Estimated by a model fitted to DFT

| crystal | space group | case | functional | remark | result |
|---|---|---|---|---|---|
| 4H-SiC | P63mc | Pd on Si's site next to interstitial N | ML-HSE06 | - | binding energy, neutral complex from neutral partners 1.52 eV |
| HfO2 | Pca21 | P-on-O substitution and an extra H atom between lattice sites side by side | ML-HSE06 | - | neutral complex dissociation energy 3.94 eV |
| alpha-GaN | - | defect pair of a native gallium interstitial and a vanadium interstitial defect | ML-predicted HSE06 | shallow levels aren't counted | ε(+5/+3) − Ev 1.03 eV |